Estimated by a model fitted to DFT

At the surrogate r2SCAN+rVV10 level, CeO2 (111) with an Ag2BaGeS4 (100) overlayer shows a work of separation of 0.49 J/m².
According to surrogate r2SCAN+rVV10, RuP2 (101) with an AlNbO4 (001) overlayer has a work of separation of 0.69 J/m².
According to surrogate r2SCAN+rVV10, hexagonal Co (0001) with a Ti5Si3 (0001) overlayer has a work of separation of 4.32 J/m².
According to surrogate r2SCAN+rVV10, CaTe (100) with a PtF4 (010) overlayer has a work of separation of 2.28 J/m².
At the surrogate r2SCAN+rVV10 level, Be (0001) with a Nb3Si2 (110) overlayer shows a work of separation of 3.67 J/m².
At the surrogate r2SCAN+rVV10 level, Fm-3m Co(110) on Pmmn RuB2(110) shows a work of separation of 3.89 J/m².
At the surrogate r2SCAN+rVV10 level, the Rh (111)/δ-MoN-type MoN (10−10) interface (remark: this method has passed no lab check, and failed one on pairs that react) shows a work of separation of 3.41 J/m².
At the surrogate r2SCAN+rVV10 level, GaSb (110) with a NbP (001) overlayer (remark: this method failed a lab check: work of separation) shows a work of separation of 2.5 J/m².